Estimates, from a fitted model

For each compound: ML-estimated bulk modulus B [GPa]; ML-estimated volume per atom [Å^3]; ML-estimated enthalpy of formation [eV/atom]
MnPbS4 42.9 21.7 -0.51
Ti$_6$O$_5$ 198 10.81 -2.63
FeB$_{3.85}$C$_{0.15}$ 243 7.34 -0.18
Hf$_{1.71}$Ni$_2$Sb$_{1.29}$ 147 16.60 -0.65
Rb$_4$MnBr$_6$ 15.6 36.3 -1.85
V0.86Nb0.14O2F 26.1 13.26 -2.56
RbInO$_2$ 97 15.44 -1.82
Zn$_2$NdO$_4$ 143 12.74 -2.50
FePd$_{2.1}$Au$_{0.9}$ 170 14.66 -0.15
Fe$_3$B$_4$Sb$_2$Br$_4$O$_{10}$ 39.5 16.27 -1.76
Sr$_2$Bi$_2$S$_3$O$_2$ 47.0 22.8 -1.65
Te$_2$Pb$_2$O$_7$ 79 14.23 -1.25
K$_2$MgC$_{1.6}$N$_{0.4}$O$_6$ 47.4 13.14 -2.00
Rb$_{0.2}$Na$_{0.8}$YSe$_2$ 40.2 26.5 -1.94
Li$_{0.92}$Y$_{0.08}$ (#229) 13.7 23.0 -0.01
Pt$_4$Fe$_2$O 223 13.63 -0.46
TmMgSb (P-62m) 60 24.9 -0.76
MnGe2 93 15.04 -0.07
SrBiS$_2$Cl 41.7 26.4 -1.48
CsAs3 12.2 36.0 -0.32
Ni$_2$Mo$_3$Br 127 15.72 -0.18
Y$_{0.05}$Sb$_{1.95}$Se$_3$ 31.0 27.2 -0.30
Ca$_3$Tb$_4$Ru$_2$O$_{13}$ 147 12.80 -3.03
RuIn2 127 18.75 -0.15